Estimated by a model fitted to DFT

## alpha-quartz SiO2 [P3221], interstitial Cu next to interstitial Li
surrogate HSE06 results
binding energy (positive if they attract) (Cu_i(-1) + Li_i(-1) → Cu_i–Li_i(-2)): -0.05 eV

## germanium, Bi_Ge-Pt_Ge pair
surrogate HSE06 results
binding energy (positive if they attract) (Bi_Ge(+1) + Pt_Ge(-1) → Bi_Ge–Pt_Ge(0)): 0.45 eV

## 4H-SiC [P63mc], vacancy of C next to interstitial K
estimated HSE06 results
binding energy, neutral complex from neutral partners: 2.49 eV

## wurtzite GaN [P63mc], Si on the Ga site paired with the Ga vacancy
estimated HSE06 results
pair binding energy for a Fermi level at the valence band's top: -0.3 eV

## zircon-type HfSiO4, nearest-neighbor pair of Cu at a Hf site and Cl substituting for O
surrogate HSE06 results
binding energy of the -2 complex: 2.51 eV

## rutile GeO2 [P42/mnm], Ag on Ge's site next to P on Ge's site
ML-HSE06 results
binding energy (positive if they attract) (between neutral defects): 3.85 eV

## MgO [Fm-3m], first-neighbour pair formed by the Lu_Mg substitutional defect and the N_i defect
ML-estimated HSE06 results
binding energy (positive if they attract) (Lu_Mg(+1) + N_i(+1) → Lu_Mg–N_i(+2)): -0.37 eV

## bulk hexagonal BN, Sn on the B sublattice directly beside Li on the B sublattice
surrogate HSE06 results
Fermi-level-dependent binding energy at the valence band's top: 1.04 eV

## crystalline InGaZnO4, with Ga and Zn ordered in rows, sodium on the indium site next to the indium vacancy
ML-HSE06 results
binding energy (positive if they attract) (Na_In(-2) + v_In(0) → Na_In–v_In(-2)): 0.5 eV

## ZB InP, first-neighbour pair formed by Lu occupying one In site and a single O atom replacing P
surrogate HSE06 results
charge-neutral pair binding energy: 0.57 eV

## zinc-blende CdTe, one Ag atom in place of a host Cd atom immediately neighbouring the Li interstitial
ML-estimated HSE06 results
binding energy (positive if they attract) (between neutral defects): 1.81 eV

## C [Fd-3m], B_C-O_i pair
ML-predicted HSE06 results
energy lowering upon pairing, B_C(-1) + O_i(-2) → B_C–O_i(-3): -1.49 eV

## zinc-blende GaAs, complex of interstitial Co and the Te_As substitutional defect at nearest-neighbour separation
ML-estimated HSE06 results
binding energy (attraction positive) for Te_As(+1) + Co_i(+1) → Te_As–Co_i(+2): -0.36 eV

## HfO2 [Pca21], Cd on Hf's site next to a vacancy of Hf
ML-HSE06 results
fixed-charge binding energy (q = -3): 0.17 eV

## C-type Sc2O3, C on Sc's site next to a vacancy of O
ML-predicted HSE06 results
pair binding energy (C_Sc(-1) + v_O(0) → C_Sc–v_O(-1)): 1.75 eV

## wurtzite AlN [P63mc], Mg substituting for Al in the first coordination shell of Se occupying one N site
estimated HSE06 results
binding energy (positive if they attract) (Mg_Al(0) + Se_N(+3) → Mg_Al–Se_N(+3)): 1.84 eV

## wurtzite BeO, B occupying one Be site immediately neighbouring the Si_O substitutional defect
estimated HSE06 results
binding energy (positive if they attract) (B_Be(-3) + Si_O(-2) → B_Be–Si_O(-5)): 0.2 eV

## monoclinic ZrO2 [P21/c], N atom at an interstitial site beside La substituting for Zr
ML-predicted HSE06 results
fixed-charge binding energy for La_Zr(-1) + N_i(+2) → La_Zr–N_i(+1): 0.79 eV

## bixbyite In2O3, F_O-In_i pair
estimated HSE06 results
stabilization energy of the pair in F_O(+1) + In_i(+1) + e⁻ → F_O–In_i(+1): -0.07 eV

## cubic BAs, Re_B-Li_i pair
ML-HSE06 results
defect-pair binding energy for Re_B(+1) + Li_i(+1) → Re_B–Li_i(+2): -0.08 eV

## zinc-blende GaSb [F-43m], Hf on Ga's site next to a vacancy of Ga
estimated HSE06 results
binding energy (attraction positive) for Hf_Ga(+1) + v_Ga(-3) → Hf_Ga–v_Ga(-2): 0.83 eV

## zincite (ZnO), V_Zn vacancy next to an extra, interstitial lithium atom
ML-estimated HSE06 results
binding energy for v_Zn(0) + Li_i(+1) → v_Zn–Li_i(+1): 1.16 eV

## hexagonal La2O3 [P-3m1], single C atom replacing La and a vacancy left by a missing O atom side by side
ML-HSE06 results
stabilization energy of the pair in C_La(+2) + v_O(+2) → C_La–v_O(+4): 0.42 eV

## anatase TiO2, nearest-neighbour pair of W substituting for Ti and an interstitial C atom
ML-HSE06 results
energy lowering upon pairing, W_Ti(0) + C_i(-1) → W_Ti–C_i(-1): 0.81 eV